Surrogate-model predictions

Within ML-estimated r2SCAN+rVV10, Ti5Si3 (10-11) [P6_3/mcm] on a Hf3Al3C5 (0001) [P6_3/mmc] substrate is found to have an interface separation energy of 2.97 J/m2.
Within ML-estimated r2SCAN+rVV10, Ta2GaC (0001) [P6_3/mmc] on an YFeO3 (110) [Pnma] substrate (remark: this method failed a lab check: work of separation) is found to have an interface separation energy of 3.21 J/m2.
MoB (001) [I4_1/amd] on a Co2B (101) [I4/mcm] substrate was studied in ML-estimated r2SCAN+rVV10, where its interface separation energy equals 4.87 J/m2.
Within ML-estimated r2SCAN+rVV10, RhTe (10-11) [P6_3/mmc] on a PdSi (111) [Pnma] substrate is found to have an interface separation energy of 2.73 J/m2.